Neural-network predictions for known or invented materials.

ML-DD-r²SCANH gives triclinic Al$_3$CuO$_5$ in P$\bar{1}$ a smallest vertical gap relative to the band gap E$_g$, both from DD-r2SCANH of 0.107 eV. ML-DD-r²SCANH with spin-orbit coupling predicts that cubic Cs$_2$N$_6$O$_6$OsZn in Fm$\bar{3}$m has a smallest vertical gap relative to the band gap E$_g$, both from DD-r2SCANH of 0.015 eV. ML-DD-r²SCANH with spin-orbit coupling gives orthorhombic Cd$_2$MgO$_3$ in Pnma a smallest vertical gap relative to the band gap E$_g$, both from DD-r2SCANH of 0.072 eV. ML-DD-r²SCANH with spin-orbit coupling gives triclinic Cs$_2$O$_2$Sn in P$\bar{1}$ a smallest vertical gap relative to the band gap E$_g$, both from DD-r2SCANH of 0.017 eV. ML-DD-r²SCANH with spin-orbit coupling gives monoclinic GaO$_2$PSe$_2$ in C2/m a smallest vertical gap relative to the band gap E$_g$, both from DD-r2SCANH of 0.190 eV. ML-DD-r²SCANH predicts that orthorhombic magnesium orthostannate in Pnma has a smallest vertical gap relative to the band gap E$_g$, both from DD-r2SCANH of 0.004 eV. ML-DD-r²SCANH with spin-orbit coupling gives tetragonal GeInNaSe$_4$ in I$\bar{4}$ a smallest vertical gap relative to the band gap E$_g$, both from DD-r2SCANH of 0.030 eV. ML-DD-r²SCANH with spin-orbit coupling gives monoclinic O$_6$PRbW in Cc a smallest vertical gap relative to the band gap E$_g$, both from DD-r2SCANH of 0.056 eV. ML-DD-r²SCANH with spin-orbit coupling gives BiTeS in C2 a smallest vertical gap relative to the band gap E$_g$, both from DD-r2SCANH of 0.116 eV. ML-DD-r²SCANH with spin-orbit coupling gives cubic Ca$_2$Cl$_4$I$_2$Sr in Fm$\bar{3}$m a smallest vertical gap relative to the band gap E$_g$, both from DD-r2SCANH of 0.023 eV. ML-DD-r²SCANH with spin-orbit coupling predicts that CaS2 in C2/m has a smallest vertical gap relative to the band gap E$_g$, both from DD-r2SCANH of 0.223 eV. ML-DD-r²SCANH with spin-orbit coupling gives tetragonal AcLaO$_2$Po in I4mm a smallest vertical gap relative to the band gap E$_g$, both from DD-r2SCANH of 0.028 eV.